At the ML-HSE06 with spin–orbit coupling level, CdS/Ge on GaAs(110) (remark: this method failed a lab check) shows a conduction-band edge of the second layer above that of the first layer of 0.46 eV.